Values estimated by a neural network for possibly hypothetical materials:

With ML-r²SCAN+rVV10, we obtain for bilayer SnSe (remark: this method failed a lab check) an interlayer separation energy of 0.494 J/m2.

Calculations on a stack of two ZnPTe3 monolayers with ML-r²SCAN+rVV10 (remark: this method failed a lab check) yield an interlayer separation energy of 0.284 J/m2.

With ML-r²SCAN+rVV10, we obtain for a stack of two As2O3 monolayers (remark: this method failed a lab check) an interlayer separation energy of 0.285 J/m2.

Calculations on a stack of two NbS2Br2 monolayers with ML-r²SCAN+rVV10 (remark: this method failed a lab check) yield an interlayer separation energy of 0.224 J/m2.

With ML-r²SCAN+rVV10, we obtain for a stack of two Ti2PSe2 monolayers (remark: this method failed a lab check) an interlayer separation energy of 0.374 J/m2.

With ML-r²SCAN+rVV10, we obtain for bilayer SnSeS (remark: this method failed a lab check) an interlayer separation energy of 0.250 J/m2.

Calculations on a stack of two InS monolayers with ML-r²SCAN+rVV10 (remark: this method failed a lab check) yield an interlayer separation energy of 0.244 J/m2.

With ML-r²SCAN+rVV10, we obtain for a stack of two NiGeS3 monolayers (remark: this method failed a lab check) an interlayer separation energy of 0.281 J/m2.